| compound | functional | remark | result |
|---|---|---|---|
| cubic perovskite-structured KTaO₃ (110)–Ni (111) interface | ML-r²SCAN+rVV10 with HSE06 band edges | - | electron barrier -0.20 eV |
| β-AlGaO₃/β-(Al₀.₇₅In₀.₂₅)₂O₃ heterojunction grown on β-Al₀.₅In₀.₂₅Ga₁.₂₅O₃(010) | an ML model of a dielectric-dependent hybrid + spin-orbit coupling | this method failed a lab check | hole barrier from the first layer into the second 0.25 eV |